Crystal & Theory & Remark & Threshold shift [V] \\
\hline
(Sn,Ga)O$_{x}$-inserted amorphous SiO$_{2}$/HfO$_{2}$ (inserted cations: 50% Sn, 50% Ga) & ML-r2SCAN & a learned potential made the glass; this method failed a lab check; the HfO2 is largely crystalline & 0.045 \\
amorphous SiO2/HfO2 with an oxide layer of 75% Zr and 25% Ti & ML-r2SCAN & a learned potential made the glass; this method failed a lab check; the HfO2 is largely crystalline & -0.063 \\
a-SiO$_{2}$/WO_x/a-HfO$_{2}$ (10.9×10¹⁴ W atoms/cm² in the interlayer) & ML-r2SCAN & a learned potential made the glass; this method failed a lab check; the HfO2 is largely crystalline & -0.222 \\
(Tc,Te)O$_{x}$-inserted amorphous SiO$_{2}$/HfO$_{2}$ (inserted cations: 75% Tc, 25% Te) & ML-r2SCAN & a learned potential made the glass; this method failed a lab check; the HfO2 is largely crystalline & -0.337 \\
(Ac,Na)O$_{x}$-inserted amorphous SiO$_{2}$/HfO$_{2}$ (inserted cations: 75% Ac, 25% Na) & ML-r2SCAN & a learned potential made the glass; this method failed a lab check; the HfO2 is largely crystalline & -0.920 \\
(Po,Rb)O$_{x}$-inserted amorphous SiO$_{2}$/HfO$_{2}$ (inserted cations: 75% Po, 25% Rb) & ML-r2SCAN & a learned potential made the glass; this method failed a lab check; the HfO2 is largely crystalline & -1.218 \\
(Pb,Zr)O$_{x}$-inserted amorphous SiO$_{2}$/HfO$_{2}$ (inserted cations: 50% Pb, 50% Zr) & ML-r2SCAN & a learned potential made the glass; this method failed a lab check; the HfO2 is largely crystalline & -0.528 \\
(In,Ti)O$_{x}$-inserted amorphous SiO$_{2}$/HfO$_{2}$ (inserted cations: 50% In, 50% Ti) & ML-r2SCAN & a learned potential made the glass; this method failed a lab check; the HfO2 is largely crystalline & -0.092 \\
(Al,Mg)O$_{x}$-inserted amorphous SiO$_{2}$/HfO$_{2}$ (inserted cations: 50% Al, 50% Mg) & ML-r2SCAN & a learned potential made the glass; this method failed a lab check; the HfO2 is largely crystalline & -0.129 \\
(P,Ti)O$_{x}$-inserted amorphous SiO$_{2}$/HfO$_{2}$ (inserted cations: 50% P, 50% Ti) & ML-r2SCAN & a learned potential made the glass; this method failed a lab check; the HfO2 is largely crystalline & -0.310 \\
(Sm,Ho)O$_{x}$-inserted amorphous SiO$_{2}$/HfO$_{2}$ (inserted cations: 75% Sm, 25% Ho) & ML-r2SCAN & a learned potential made the glass; this method failed a lab check; the HfO2 is largely crystalline & -0.462 \\
(Rb,Sr)O$_{x}$-inserted amorphous SiO$_{2}$/HfO$_{2}$ (inserted cations: 75% Rb, 25% Sr) & ML-r2SCAN & a learned potential made the glass; this method failed a lab check; the HfO2 is largely crystalline & -2.014 \\
(Li,Ge)O$_{x}$-inserted amorphous SiO$_{2}$/HfO$_{2}$ (inserted cations: 75% Li, 25% Ge) & ML-r2SCAN & a learned potential made the glass; this method failed a lab check; the HfO2 is largely crystalline & -0.713 \\
amorphous SiO2/HfO2 with an oxide layer of 50% Eu and 50% Th & ML-r2SCAN & a learned potential made the glass; this method failed a lab check; the HfO2 is largely crystalline & -0.410 \\
(Ba,Ra)O$_{x}$-inserted amorphous SiO$_{2}$/HfO$_{2}$ (inserted cations: 50% Ba, 50% Ra) & ML-r2SCAN & a learned potential made the glass; this method failed a lab check; the HfO2 is largely crystalline & -1.271 \\
amorphous SiO2/HfO2 with an oxide layer of 75% Gd and 25% Zr & ML-r2SCAN & a learned potential made the glass; this method failed a lab check; the HfO2 is largely crystalline & -0.352 \\